Estimated by a model fitted to DFT

Formula; Theory; Remark; Work of separation [J/m²]
La2BiO2(103)/Li(110) interface; ML-predicted r2SCAN+rVV10; -; 1.03
P63/mcm Mn5Ge3(10-10) on Fm-3m Ir2P(111); ML-predicted r2SCAN+rVV10; -; 3.16
Na(100)/wurtzite CuI(10-10) interface; ML-predicted r2SCAN+rVV10; this method failed a lab check: work of separation; 0.56
Zr(10-10)/Nb2AlC(0001) interface; ML-predicted r2SCAN+rVV10; -; 4.25
NbAs(001)/cubic GeTe(100) interface; ML-predicted r2SCAN+rVV10; this method failed a lab check: work of separation; 3.17
Im-3m W(110) on Pa-3 RuS2(100); ML-predicted r2SCAN+rVV10; this method failed a lab check: work of separation; 3.24
HfSiS(001)/Th2N2Te(102) interface; ML-predicted r2SCAN+rVV10; this method failed a lab check: work of separation; 0.51
ThSe(100)/Mo3B2(201) interface; ML-predicted r2SCAN+rVV10; -; 2.44
IrO2(101)/ZnSiO3(100) interface; ML-predicted r2SCAN+rVV10; this method failed a lab check: work of separation; 1.45
ScB2(10-11)/TiW(110) [bcc (110)] interface; ML-predicted r2SCAN+rVV10; -; 4.07
P63/mmc CrSb(10-10) on I41md NbAs(001); ML-predicted r2SCAN+rVV10; -; 2.88
Pmmn Cu3Sn(021) on Fm-3m KCl(100); ML-predicted r2SCAN+rVV10; this method failed a lab check: work of separation; 0.38
TiAlN2(110) [rock salt (100)]/Ni3S2(01-12) interface; ML-predicted r2SCAN+rVV10; -; 2
PtGe2(110)/RuAl(110) interface; ML-predicted r2SCAN+rVV10; -; 3.08
Ce(111) on RuB2(110) (ruthenium diboride structure); ML-predicted r2SCAN+rVV10; this method has passed no lab check, and failed one on pairs that react; 3.76
CaWO4(001)/4H SiC(11-20) interface; ML-predicted r2SCAN+rVV10; -; 2.39